Estimated by a model fitted to DFT

Within ML-r2SCAN+rVV10, P63/mmc Ta3AlC2(0001) on C2/m Pt3Si(110) is found to have an ideal work of separation (W$_{sep}$) of 5.4 J m⁻².
Within ML-r2SCAN+rVV10, P6/mmm ScB2(0001) on Im-3m Nb(100) is found to have an ideal work of separation (W$_{sep}$) of 6.51 J m⁻².
Within ML-r2SCAN+rVV10, YB$_6$(110) deposited on TmMg(100) is found to have an ideal work of separation (W$_{sep}$) of 3.52 J m⁻².
Tc(0001) deposited on Cu$_6$Sn$_5$(100) was studied in ML-r2SCAN+rVV10, where its ideal work of separation (W$_{sep}$) equals 3.12 J m⁻².
Within ML-r2SCAN+rVV10, Al(100) deposited on SiGe(110) (remark: this method failed a lab check: work of separation) is found to have an ideal work of separation (W$_{sep}$) of 1.99 J m⁻².
Within ML-r2SCAN+rVV10, P63/mmc Ti2GaN(0001) on Fm-3m PrH2(111) is found to have an ideal work of separation (W$_{sep}$) of 2.41 J m⁻².
Pnma SnSe(100) on I4/mmm La2O2Te(101) was studied in ML-r2SCAN+rVV10, where its ideal work of separation (W$_{sep}$) equals 0.61 J m⁻².
Na(110) deposited on Co$_2$MnSi(110) was studied in ML-r2SCAN+rVV10, where its ideal work of separation (W$_{sep}$) equals 1.41 J m⁻².
KCuO$_2$(010) deposited on Rb$_2$O(111) was studied in ML-r2SCAN+rVV10, where its ideal work of separation (W$_{sep}$) equals 0.6 J m⁻².
Within ML-r2SCAN+rVV10, β-Co(100) deposited on Co$_2$FeAl(111) is found to have an ideal work of separation (W$_{sep}$) of 4.53 J m⁻².
Within ML-r2SCAN+rVV10, Ni$_2$B(110) deposited on LiF(100) (remark: this method failed a lab check: work of separation) is found to have an ideal work of separation (W$_{sep}$) of 0.57 J m⁻².
Within ML-r2SCAN+rVV10, CuAu$_3$(100) deposited on In$_4$Se$_3$(100) (remark: this method failed a lab check: work of separation) is found to have an ideal work of separation (W$_{sep}$) of 1.49 J m⁻².
Within ML-r2SCAN+rVV10, cubic La(111) deposited on WS$_2$(0001) (remark: this method failed a lab check: work of separation) is found to have an ideal work of separation (W$_{sep}$) of 1.28 J m⁻².
TiSe(10$\bar{1}$0) deposited on Pd(111) was studied in ML-r2SCAN+rVV10, where its ideal work of separation (W$_{sep}$) equals 2.72 J m⁻².
Within ML-r2SCAN+rVV10, Fd-3m MgRh2O4(100) on Fm-3m MgO(100) is found to have an ideal work of separation (W$_{sep}$) of 1.55 J m⁻².
HgIn(01$\bar{1}$2) deposited on FeAl$_6$(001) was studied in ML-r2SCAN+rVV10, where its ideal work of separation (W$_{sep}$) equals 1.63 J m⁻².